Machine-learning estimates for possibly hypothetical materials (not first-principles results).

[ML-DFT-r2SCAN] rhombohedral Ba₃MoO₆ in R-3, point defect V_O×, O-rich: defect formation energy = 4.7 eV
[ML-r2SCANh] orthorhombic Li₃Ga₇N₈ in Pmc2₁: ε_s = 11
[ML-DFT-r2SCAN] rhombohedral Ta₅Nb₆N₁₂ in R-3m, (0001) surface plane: workfunction = 6.5 eV
[ML-r2SCAN+U] monoclinic Li₁₅Ca₄Mg₆Mo₅O₃₀ in C2/m, (10-1) surface plane: ionization potential (IP) = 3.2 eV
[ML-DFT-r2SCAN] orthorhombic LaOS in Cmce (remark: without LO-TO splitting): highest optical phonon frequency at Γ = 564 cm-1
[ML-DFT-r2SCAN] rhombohedral Pt₅TlS in R32, (10-11) surface plane: surface energy σ = 0.9 J/m^2
[ML-DFT-r2SCAN] triclinic SrAuF₅ in P-1: electronic dielectric constant = 2.4
[ML-r2SCAN with HSE06 band edges] AgZn on O-terminated diamond(001) (remark: this method failed a lab check): n-SBH = 3.3 eV
[ML-r2SCAN+rVV10 with HSE06 band edges] monoclinic In₂Ge₂O₇(010) with a hexagonal NbN(10-10) overlayer (remark: this method failed a lab check): n-SBH = 0.8 eV
[ML-r2SCAN with HSE06's shift] glassy Sb₁₉Ge₁₄Se₆₇ (remark: a learned potential made the glass; this method failed a lab check): predicted optical band gap E_g from the Tauc plot = 1.6 eV
[ML-r2SCAN with hybrid band edges] Si₀.₉La₀.₁N₁.₃/4H-SiC stack (remark: a learned potential made the glass; this method failed a lab check): electron tunneling barrier = 1.2 eV
[ML-r2SCAN+U and HSE06] triclinic Al₂Cr₄O₉ in P-1: ε_s = 11
[ML-r2SCAN with HSE06 band edges] Rh₂O₃(II), point defect Nb_Rh, in the growth that favours it most (remark: further charges may be stable): midgap formation energy = 1.9 eV
[ML-DFT-HSE06] tetragonal LiTlZnS₂ in I-4m2: electronic dielectric constant = 6.1
[ML-r2SCAN+U+rVV10] orthorhombic CaCrB₃O₇ in Cmme, (112) surface plane: surface energy σ = 1.5 J/m^2
[ML-r2SCAN+rVV10] CaY2HfSe6 in C2: hole mass = 0.6 m_e
[ML-DFT-r2SCAN] trigonal SrAg₂S₂ in P-3m1, (10-12) surface plane, from the bulk band edges: ionization potential (IP) = 4.9 eV
[ML-r2SCAN+rVV10] monoclinic Tl₂CeSe₃ in P2₁/m: hole mass = 0.9 m_e
[ML-DFT-r2SCAN] trigonal TiW₂O₈ in P-3m1, (10-13) surface plane: ionization potential (IP) = 8.9 eV
[ML-DFT-r2SCAN] orthorhombic MgMoO in Ima2, (110) surface plane: workfunction = 3.4 eV
[ML-DFT-r2SCAN] Ba3As4O13 in C2/c, (100) surface, from the bulk band edges: ionization potential (IP) = 6.3 eV
[ML-DFT-r2SCAN] amorphous SiO₂–HfO₂ dielectric stack incorporating a layer of Ti–Ca–O with cation fractions of 75% Ti and 25% Ca (remark: a learned potential made the glass; this method failed a lab check; the HfO2 is largely crystalline): gate threshold voltage shift = -0.27 V
[ML-r2SCAN with HSE06's shift] glassy 41HfO₂-37TiO₂-22ZrO₂ (mol%) (remark: a learned potential made the glass; this method failed a lab check): predicted optical band gap E_g from the Tauc plot = 4.3 eV
[ML-DFT-HSE06] rhombohedral CdInPS in R3m, point defect Se_S (remark: further charges may be stable): (+/0) level relative to the valence band maximum = 0.0 eV
[ML-DFT-r2SCAN] K2CdZrSeS3 in P-1: incompressibility = 28 GPa
[ML-DFT-r2SCAN] ZrIr₂/Si(001) contact, with segregated Ba: interfacial energy γ = -0.1 J/m^2
[ML-DFT-r2SCAN] cubic NaFeH₃ in Pm-3m: hole mass = 8 m_e
[ML-r2SCAN+rVV10] Fm-3m CsF(110) on P63/mmc Ti2AlC(0001) (remark: this method failed a lab check): interfacial work of separation = 1.4 J/m^2
[ML-DFT-r2SCAN] fcc Pd, isolated Pt solute atom: solution enthalpy referenced to the pure solute element = -0.1 eV
[ML-DFT-r2SCAN] tetragonal HfAlIn₂ in P4/mmm: incompressibility = 94 GPa
[ML-r2SCAN+rVV10 with HSE06 band edges] Cu3Au(111) on SiO2(101) (α-cristobalite structure): n-SBH = 4.0 eV
[ML-DFT-r2SCAN] tetragonal Sr₂Zn₄Ga₃Sn in P-4m2: shear modulus = 32 GPa